Machine-learned estimates follow: all values approximate what the named method would give, and none is a calculation or measurement. Some random noise has been added.

The surrogate DFT-HSE06 result for the binding energy (neutral defects, isolated defects minus complex) of Li on La's site next to Si on O's site in hexagonal La2O3 (P-3m1) is about 3.54 eV.
In the case of Ag(001)/CoSi2(111) (fluorite type) with C at a coverage of 1/2 ML between film and substrate (remark: not checked against measurements), the interfacial work of separation from surrogate DFT-r2SCAN is 1.2 J/m2.
Method: surrogate DFT-r2SCAN; property: dopant segregation energy; structure: one Na atom in an interstitial position at the boundary between Ge(001) and a film of amorphous Zr0.8Sc0.2O1.9 (remark: an idealized interface; a learned potential made the glass); value: -2.6 eV.
Evaluating the binding energy (positive if they attract) (between neutral defects) for C on S's site next to vanadium on Zn's site in zinc-blende ZnS (F-43m) with surrogate DFT-HSE06 gives 5.5 eV.
Using surrogate DFT-HSE06, we find that the vacancy-dopant cluster binding energy (amount by which the neutral cluster lies below all its isolated neutral parts) for a cluster of one As and three S substituted next to a vacancy in α-Ge is 8.3 eV.
Question: For Ag(001) in contact with WSi2(001) (molybdenum disilicide type) across an interface containing N at an areal density of 4.3 nm^-2 (remark: not checked against measurements), what is the relaxed separation work (lower of the values for leaving the impurity on the film or on the substrate) in surrogate DFT-r2SCAN? Answer: 1.3 J/m2.
As for an overlayer of Zn(0001) on Ti-terminated Ti5Si3(10-11) (Mn5Si3 type) with 0.24 ML of C at the buried interface (remark: not checked against measurements), the separation energy per unit area (after relaxation, impurity kept on the side that minimizes the energy) with surrogate DFT-r2SCAN comes out at 1.9 J/m2.
Using surrogate DFT-HSE06, we find that the total cluster binding energy for a vacancy with two C and two Al on neighbouring lattice sites in Si (remark: all defects neutral) is 2.57 eV.
Our surrogate DFT-r2SCAN estimate of the segregation energy for Bi substituting for Si at the interface of SiGe(110) with an overlayer of ZrSi2 (C49) (remark: an idealized interface) is about -1.5 eV.
We report the surrogate DFT-r2SCAN minimum segregation energy (interface minus semiconductor interior, at the most favourable site) for S at an interstitial site at an interface site in the AuCu3/Si(001) stack (remark: an idealized interface) as -0.6 eV.
Entry for the Au–Pt complex (Au(i)–Pt(i)) in zincblende SiGe (F-43m, long-range-ordered alloy): surrogate DFT-HSE06 complex binding energy for neutral defects (energy cost of separating the pair) = about 1.6 eV.
Result for the defect in diamond-cubic Ge (Fd-3m) made by adding interstitial Fe to a vacancy with four Si on neighbouring lattice sites, surrogate DFT-HSE06 level, trapping energy (energy released when the neutral cluster binds one more neutral interstitial): 4.51 eV.
Using surrogate DFT-r2SCAN, we find that the segregation energy (energy change on moving the dopant from inside the semiconductor to its most stable interface site) for interstitial Mo at an interface site in the amorphous In0.9P0.1O1.6/Si(001) stack (remark: an idealized interface; a learned potential made the glass) is -0.1 eV.
Checked the surrogate DFT-HSE06 E<sub>bind</sub> for neutral pair from neutral constituents (positive means attraction) for Co on Ge's site next to interstitial Ag in diamond-cubic Ge (Fd-3m) and got about 1.5 eV.
What does surrogate DFT-r2SCAN give for the segregation energy (dopant energy at the best interface site minus that inside the semiconductor) of one N atom in an interstitial position at the interface of Si(110) with an overlayer of Ta (remark: an idealized interface)? about -2.06 eV.
This section concerns a manganese–fluorine defect pair (Mn_i–F_Si) in zincblende Si0.5Ge0.5 (modeled as an ordered alloy), whose association energy (neutral pair from neutral constituents, isolated defects minus complex) in surrogate DFT-HSE06 is 2.4 eV.
In the surrogate DFT-HSE06 description of Cd on C's site next to Fe on C's site in C (Fd-3m), the binding energy E<sub>b</sub> for neutral defects (positive if bound) is 2.8 eV.
The surrogate DFT-r2SCAN result for the impurity-modified work of separation of the Tl(0001)/BaWO4(001) (scheelite type) boundary decorated with a sheet density of 6.3e14 P atoms per cm² (remark: not checked against measurements) is about 0.1 J/m2.
